Machine-learning estimates, not calculations

crystal  theory  remark  ideal work of separation [J/m²]
CsCl-type NdCd(111)/hexagonal Co(0001) interface  ML-r2SCAN+rVV10  -  2.92
rhombohedral KLaS$_{2}$(0001)/hexagonal CdS(0001)A interface  ML-r2SCAN+rVV10  -  0.49
C2/m CoGe(001) on P63/mmc Ti3SiC2(0001)  ML-r2SCAN+rVV10  -  4.24
Ag(111) coating on Li$_{2}$SiO$_{3}$(100)  ML-r2SCAN+rVV10  this method failed a lab check: a work of adhesion's change between two substrates  0.41
P-3m1 TiSe2(0001) on R-3m BaTiF6(11-20)  ML-r2SCAN+rVV10  this method failed a lab check: work of separation  0.16
Pt$_{3}$Sn(111) coating on ZrSiO$_{4}$(101)  ML-r2SCAN+rVV10  this method failed a lab check: a work of adhesion's change between two substrates  1.3
cubic LaZn(110)/cubic CdSe(110) interface  ML-r2SCAN+rVV10  this method failed a lab check: work of separation  1.52
CsCl-type LiTl(110)/monoclinic MgWO$_{4}$(010) interface  ML-r2SCAN+rVV10  this method failed a lab check: work of separation  0.88
hexagonal GaN(0001)A/trigonal HfS$_{2}$(0001) interface  ML-r2SCAN+rVV10  -  1.22
perovskite CaSnO$_{3}$(001)/antifluorite Na$_{2}$O(110) interface  ML-r2SCAN+rVV10  -  1.59
Fe(110) coating on TaSi$_{2}$(11−21)  ML-r2SCAN+rVV10  this method has passed no lab check, and failed one on pairs that react  4.14
fcc Al(111)/orthorhombic Ag$_{3}$PS$_{4}$(010) interface  ML-r2SCAN+rVV10  this method failed a lab check: work of separation  0.86